Estimated by a model fitted to DFT

At the ML-HSE06 level, the Ca_Hf-P_Hf pair in monoclinic HfO2 shows a binding energy (Fermi level at mid-gap) of 1.05 eV. At the estimated HSE06 level, B on the Ga site paired with a Cl atom at an interstitial site in wurtzite GaN (remark: shallow levels aren't counted) shows a transition level above valence band (0/-1) of 2.85 eV. At the surrogate HSE06 level, interstitial Cr, q = 0 in WSe2 (bulk 2H) shows a rate-limiting migration barrier of 1.01 eV. According to surrogate HSE06, migration of interstitial Ni in TiO2 (P42/mnm) (rutile, charge 0) has a kinetic barrier to long-range diffusion of 0.45 eV. According to ML-estimated HSE06, a silicon atom occupying a lanthanum site beside sodium substituting for lanthanum in A-type La2O3 has an energy gain upon Na_La(0) + Si_La(+1) → Na_La–Si_La(+1) of 0.62 eV. According to ML-predicted r2SCAN, the -2 state of S substituting F and migrating via a F vacancy in CaF2 (Fm-3m) (fluorite-type) has a migration enthalpy of 2.82 eV. According to estimated HSE06, the nearest-neighbour configuration of substitutional P on the O site and a single As atom replacing Si in alpha-quartz SiO2 (P3221) (remark: shallow levels aren't counted) has a +2/+1 charge-state transition energy above the VBM of 1.57 eV. According to ML-estimated HSE06, phosphorus on the zinc site beside boron on the zinc site in zinc-blende ZnS has a E_B (neutral) of 1.97 eV. At the estimated HSE06 level, Mg substituting for Ga as a nearest neighbour of one B atom in place of a host Ga atom in zinc-blende GaP shows a binding energy of the neutral pair of 0.09 eV. At the ML-HSE06 level, a complex of magnesium in place of one zirconium atom and a Mn_i interstitial in HfZrO4 (Pc) (an ordered alloy) shows a binding energy evaluated at mid-gap of 1.55 eV. At the ML-HSE06 level, the Ba_Mo-C_i complex in 2H-MoS2 shows a binding energy for E_F pinned at the conduction band's bottom of 0.65 eV. At the estimated HSE06 level, Ba on Zr's site next to W on Zr's site in monoclinic ZrO2 (P21/c) (remark: shallow levels aren't counted) shows a transition level for +3/+2 relative to the VBM of 0.27 eV.